Surrogate-model predictions

Formula	Functional	Remark	Result
Ce(111)/Sr2TiO4(001) interface	surrogate r²SCAN+rVV10	this method failed a lab check: a work of adhesion's change between two substrates	reversible work per unit area to separate the interface into two free surfaces 1.7 J/m^2
P6/mmm YB2(11-20)/Fm-3m Li3Sb(110) stack	surrogate r²SCAN+rVV10	this method failed a lab check: work of separation	work per unit area to separate the interface into two free surfaces 1.4 J/m^2
P-3m1 PtTe2(0001)/Cmcm ZrSi(001) stack	surrogate r²SCAN+rVV10	-	work per unit area to separate the interface into two free surfaces 1.3 J/m^2
I4/mmm Ba2ZnN2(110) on P63/mmc InGaO3(0001)	surrogate r²SCAN+rVV10	-	work per unit area to separate the interface into two free surfaces 1.7 J/m^2
Al(001)/Sr2TiO4(001) interface	surrogate r²SCAN+rVV10	this method failed a lab check: a work of adhesion's change between two substrates	reversible work per unit area to separate the interface into two free surfaces 1 J/m^2
Pm-3m Ni3Ge(111)/P-6m2 LiPd(10-10) stack	surrogate r²SCAN+rVV10	-	work per unit area to separate the interface into two free surfaces 3.1 J/m^2
R-3 TiNb3O6(10-11) on Cmcm Gd3NbO7(100)	surrogate r²SCAN+rVV10	-	work per unit area to separate the interface into two free surfaces 2.4 J/m^2
C2/m NbAs2(20-1)/P-3m1 PtTe2(0001) stack	surrogate r²SCAN+rVV10	-	work per unit area to separate the interface into two free surfaces 0.7 J/m^2
Pnma NiSi(001)/Pm-3m YAg(100) stack	surrogate r²SCAN+rVV10	-	work per unit area to separate the interface into two free surfaces 3.8 J/m^2
P-3m1 Ho2O2Se(0001)/I4/mmm BaO2(001) stack	surrogate r²SCAN+rVV10	-	work per unit area to separate the interface into two free surfaces 0.6 J/m^2
Fd-3m YRh2(110)/F-43m InAs(110) stack	surrogate r²SCAN+rVV10	this method failed a lab check: work of separation	work per unit area to separate the interface into two free surfaces 2.3 J/m^2
Pm-3m MgPd(111) on Pm-3n Nb3Sn(100)	surrogate r²SCAN+rVV10	-	work per unit area to separate the interface into two free surfaces 3.4 J/m^2
Pm-3n Cr3Si(100)/P6/mmm LaZn5(0001) stack	surrogate r²SCAN+rVV10	-	work per unit area to separate the interface into two free surfaces 3.6 J/m^2
P6/mmm SrPd5(10-10) on P6/mmm CoSn(10-10)	surrogate r²SCAN+rVV10	-	work per unit area to separate the interface into two free surfaces 3.6 J/m^2
Pnma Sr3SiO(010)/I4/mmm Sr4P2O(001) stack	surrogate r²SCAN+rVV10	-	work per unit area to separate the interface into two free surfaces 1.1 J/m^2
Ru(0001)/Ta-ended Ta2N(0001) interface	surrogate r²SCAN+rVV10	this method has passed no lab check, and failed one on pairs that react	reversible work per unit area to separate the interface into two free surfaces 6 J/m^2
I4/mmm ZrH2(112)/P63/mmc Sr(10-11) stack	surrogate r²SCAN+rVV10	-	work per unit area to separate the interface into two free surfaces 1.3 J/m^2
P6/mmm HfB2(11-20) on Cmcm Ta3N5(110)	surrogate r²SCAN+rVV10	this method failed a lab check: work of separation	work per unit area to separate the interface into two free surfaces 3.6 J/m^2
Cmcm TiSi2(001)/Pnma Cr3C(001) stack	surrogate r²SCAN+rVV10	-	work per unit area to separate the interface into two free surfaces 4.7 J/m^2
Imma BaAg2(121) on F-43m ScNiBi(110)	surrogate r²SCAN+rVV10	this method failed a lab check: work of separation	work per unit area to separate the interface into two free surfaces 1.5 J/m^2
Pm-3m ScAl3(111)/Fm-3m TbAs(100) stack	surrogate r²SCAN+rVV10	-	work per unit area to separate the interface into two free surfaces 1.4 J/m^2
F-43m SiC(110)/R-3c LaAlO3(10-14) stack	surrogate r²SCAN+rVV10	-	work per unit area to separate the interface into two free surfaces 3.2 J/m^2
Pnma SrCO3(101) on P41212 SiO2(001)	surrogate r²SCAN+rVV10	-	work per unit area to separate the interface into two free surfaces 1.5 J/m^2
Cmce Ga(001) on I41/amd TiO2(112)	surrogate r²SCAN+rVV10	this method failed a lab check: work of separation	work per unit area to separate the interface into two free surfaces 0.5 J/m^2
P63mc CdS(0001)B/F-43m AlAs(111)A stack	surrogate r²SCAN+rVV10	-	work per unit area to separate the interface into two free surfaces 2 J/m^2
Imma BaAg2(112) on Fm-3m TiN(100)	surrogate r²SCAN+rVV10	-	work per unit area to separate the interface into two free surfaces 1 J/m^2
F-43m LiAlSi(110)/P-3m1 BaMg2Sb2(0001) stack	surrogate r²SCAN+rVV10	-	work per unit area to separate the interface into two free surfaces 0.9 J/m^2
Fm-3m La(100)/I4/m Ti5Te4(110) stack	surrogate r²SCAN+rVV10	-	work per unit area to separate the interface into two free surfaces 1.6 J/m^2
CuPd(110) on Sr-ended SrHfO3(010) (orthorhombic perovskite structure)	surrogate r²SCAN+rVV10	this method failed a lab check: a work of adhesion's change between two substrates	reversible work per unit area to separate the interface into two free surfaces 1.1 J/m^2
F-43m GaN(110)/P-43m Cu3NbS4(110) stack	surrogate r²SCAN+rVV10	-	work per unit area to separate the interface into two free surfaces 1 J/m^2
F-43m InSb(111)B/P-3m1 CaMg2Bi2(0001) stack	surrogate r²SCAN+rVV10	-	work per unit area to separate the interface into two free surfaces 1 J/m^2
Fm-3m VH2(111)/Cmmm BiTi8O7(010) stack	surrogate r²SCAN+rVV10	-	work per unit area to separate the interface into two free surfaces 1.9 J/m^2